Machine-learning estimates, not calculations

* diamond cubic Si [Fd-3m], S on Si's site next to interstitial F: ML-estimated HSE06 binding energy Eb for (S_{Si}-F_{i})^{•} from S_{Si}^{×} + F_{i}^{•} (positive means attraction) 1.86 eV
* α-Al2O3 [R-3c], Al-site Zr neighboring Al-site Ni (Zr_{Al}–Ni_{Al}): surrogate HSE06 binding energy Eb for (Ni_{Al}-Zr_{Al})′′′ from Ni_{Al}′′ + Zr_{Al}′ (positive means attraction) 0.78 eV
* monoclinic Ga2O3, O-site Se neighboring Ga-site Li (Se_{O}–Li_{Ga}): ML-HSE06 binding energy Eb for (Li_{Ga}-Se_{O})′′ from Li_{Ga}′′ + Se_{O}^{×} (positive means attraction) 0.39 eV
* diamond-cubic Ge, interstitial Li atom neighboring As at a substitutional site (Li_{i}–As_{Ge}): ML-HSE06 binding energy Eb for (As_{Ge}-Li_{i})^{×} from As_{Ge}^{•} + Li_{i}^{•} + 2 e⁻ (positive means attraction) 0.05 eV
* monoclinic ZrO2 [P2_1/c], O self-interstitial neighboring an interstitial N atom (O_{i}–N_{i}): surrogate HSE06 binding energy Eb for (N_{i}-O_{i})′ from N_{i}^{•} + O_{i}′′ (positive means attraction) 1.21 eV
* wurtzite BeO [P63mc], C on O's site next to interstitial N: surrogate HSE06 binding energy Eb for (C_{O}-N_{i})′′′′′ from C_{O}′′ + N_{i}′′′ (positive means attraction) -1.64 eV
* h-BN [P63/mmc], Lu on B's site next to a vacancy of B: ML-predicted HSE06 binding energy Eb for Fermi energy at mid-gap (positive means attraction) 2.77 eV
* 4H-SiC [P63mc], Be on Si's site next to Pd on C's site: estimated HSE06 binding energy Eb for (Be_{Si}-Pd_{C})^{••} from Be_{Si}^{×} + Pd_{C}^{••} (positive means attraction) 3.77 eV
* wurtzite AlN [P6_3mc], N-site Te neighboring Al-site C (Te_{N}–C_{Al}): ML-predicted HSE06 binding energy Eb for (C_{Al}-Te_{N})^{••••} from C_{Al}^{••} + Te_{N}^{••} (positive means attraction) 1.23 eV
* MgO [Fm-3m], Ti on Mg's site next to Zr on Mg's site: estimated HSE06 binding energy Eb for (Ti_{Mg}-Zr_{Mg})^{••} from Ti_{Mg}^{•} + Zr_{Mg}^{•} (positive means attraction) 0.1 eV
* antiferrodistortive SrTiO3, interstitial Na atom neighboring an interstitial Cl atom (Na_{i}–Cl_{i}): ML-HSE06 binding energy Eb for neutral pair from neutral constituents (positive means attraction) 0.95 eV
* monoclinic HfZrO4 [Pc], vacant Zr site neighboring Zr-site Y (Va_{Zr}–Y_{Zr}), long-range-ordered alloy: surrogate HSE06 binding energy Eb for neutral pair from neutral constituents (positive means attraction) 0.87 eV